Approximate values from a learned model for real and hypothetical materials (not calculations)

We ran ML-r2SCAN+rVV10 with HSE06 band edges on F-43m SiC(100) on Fdd2 Ag2O3(010) and found that its valence band discontinuity ΔEv (positive if higher in SiC) is 0.45 eV.

When SrN₂O₆(100) with a SiC₂N₄(100) overlayer is calculated with ML-r2SCAN+rVV10 with HSE06 band edges, the valence band discontinuity ΔEv (positive if higher in SiC₂N₄) is 1.92 eV.

When LaTaO₄(100) with a MgSe(100) overlayer is calculated with ML-r2SCAN+rVV10 with HSE06 band edges, the valence band discontinuity ΔEv (positive if higher in MgSe) is 2.86 eV.

We ran ML-r2SCAN+rVV10 with HSE06 band edges on CsHgF₃(110) with an AlAs(110) overlayer and found that its valence band discontinuity ΔEv (positive if higher in AlAs) is 1.57 eV.

We ran ML-r2SCAN+rVV10 with HSE06 band edges on WSe₂(0001) with a SrMnO₃(111) overlayer and found that its valence band discontinuity ΔEv (positive if higher in SrMnO₃) is -0.96 eV.

We ran ML-r2SCAN+rVV10 with HSE06 band edges on Cu₂CdSiTe₄(001) with a RbTmO₂(0001) overlayer (remark: 4f levels left out) and found that its valence band discontinuity ΔEv (positive if higher in RbTmO₂) is 0.29 eV.

When Pnma PbCl2(101) on Fm-3m Rb2SnCl6(111) is calculated with ML-r2SCAN+rVV10 with HSE06 band edges, the valence band discontinuity ΔEv (positive if higher in PbCl₂) is 0.42 eV.

We ran ML-r2SCAN+rVV10 with HSE06 band edges on I4/mmm La2O2Te(101) on F-43m AlAs(110) and found that its valence band discontinuity ΔEv (positive if higher in La₂O₂Te) is 1.50 eV.

When CaHI(001) with a MoO₃(100) overlayer is calculated with ML-r2SCAN+rVV10 with HSE06 band edges, the valence band discontinuity ΔEv (positive if higher in MoO₃) is -2.45 eV.

We ran ML-r2SCAN+rVV10 with HSE06 band edges on Fm-3m Li2Te(110) on R-3m RbLuO2(10-14) and found that its valence band discontinuity ΔEv (positive if higher in Li₂Te) is 1.15 eV.

When CuRhO₂(10-14) with an AgScSe₂(10-12) overlayer is calculated with ML-r2SCAN+rVV10 with HSE06 band edges, the valence band discontinuity ΔEv (positive if higher in AgScSe₂) is 0.62 eV.

When Pm-3m Mg3NF3(100) on Pm-3m Ca3SnO(100) is calculated with ML-r2SCAN+rVV10 with HSE06 band edges, the valence band discontinuity ΔEv (positive if higher in Mg₃NF₃) is -4.45 eV.